Q: What does ML-r²SCAN give for GeIrSn in Pnma?
A: The √⟨v_F²⟩ is 6.7 ×10⁵ m/s.

Task: estimate the ML-r²SCAN result for melt-quenched amorphous Co₀.₈₆La₀.₁₄ (remark: a learned potential made the glass).
Answer: avg. bond length 2.70 Å

Task: estimate the ML-r²SCAN+U result for Sr₂TiO₄ in Immm.
Answer: 44 component of the elastic stiffness tensor in Voigt notation 78 GPa

Task: estimate the ML-r²SCAN+rVV10 result for P63/mmc NbSe2(0001) on I41/amd Mg2NF(001).
Answer: interface dipole (ID) 1.7 eV